La2Ti2O7 [Fd-3m, #227], migration of the O interstitial, ion charge: -2, path: the easiest / ML-r²SCAN on a learned potential's paths / diffusion energy barrier: 1.14 eV
Ba3Ti2O7 [I4/mmm, #139], O vacancy (V_{O}) diffusion, ion charge: -2, path: the easiest / ML-r²SCAN on a learned potential's paths / diffusion energy barrier: 0.72 eV
YRu4Sn6 [I-42m, #121], migration of the Ru interstitial, path: the easiest / ML-r²SCAN on a learned potential's paths / diffusion energy barrier: 1.11 eV
Ni3Pd12Zn [P4/mmm, #123], migration of the Pd interstitial, path: the easiest / ML-r²SCAN on a learned potential's paths / diffusion energy barrier: 0.29 eV
CrNi4Pt7 [P-1, #2], Pt vacancy (V_{Pt}) diffusion, path: the easiest / ML-r²SCAN on a learned potential's paths / diffusion energy barrier: 1.34 eV
CaCdSi2P4 [I-4, #82], migration of the Cd interstitial, ion charge: 2, path: the easiest / ML-r²SCAN on a learned potential's paths / diffusion energy barrier: 0.19 eV
C6H6N2O2 [P21/c], O migration by the vacancy mechanism, charge: -2, path: the easiest / ML-HSE06 on a learned potential's paths / diffusion energy barrier: 1.08 eV
Np2Se5 [P42/nmc], Se migration by the vacancy mechanism, path: the easiest / ML-r²SCAN+rVV10 on a learned potential's paths / diffusion energy barrier: 0.51 eV
MnCl2 [Fd-3m], Mn migration by the vacancy mechanism, charge: 2, path: the easiest / ML-r²SCAN+U+rVV10 on a learned potential's paths / diffusion energy barrier: 0.77 eV
Fe3TcP2O11 [Pna2_1, #33], P vacancy (V_{P}) diffusion, ion charge: 2, path: the easiest / ML-r²SCAN on a learned potential's paths / diffusion energy barrier: 2.23 eV
CdZn3Se4 [P-43m, #215], Zn vacancy (V_{Zn}) diffusion, ion charge: 2, path: the easiest / ML-r²SCAN on a learned potential's paths / diffusion energy barrier: 1.24 eV
MoOs3 [P6_3/mmc, #194], Os vacancy (V_{Os}) diffusion, path: the easiest / ML-r²SCAN on a learned potential's paths / diffusion energy barrier: 2.53 eV
B3AlP4 [P-43m], Al migration by the interstitial mechanism, charge: 3, path: the easiest / ML-HSE06 on a learned potential's paths / diffusion energy barrier: 1.17 eV
Sr(H2PO2)2 [C2/c, #15], O vacancy (V_{O}) diffusion, ion charge: -2, path: the easiest / ML-HSE06 on a learned potential's paths / diffusion energy barrier: 0.70 eV
zinc-blende AlN, Al vacancy (V_{Al}) diffusion, ion charge: 3, path: the easiest / ML-r²SCAN on a learned potential's paths / diffusion energy barrier: 2.34 eV
Ga3InP4 [P-43m, #215], migration of the In interstitial, ion charge: 3, path: the easiest / ML-r²SCAN on a learned potential's paths / diffusion energy barrier: 0.88 eV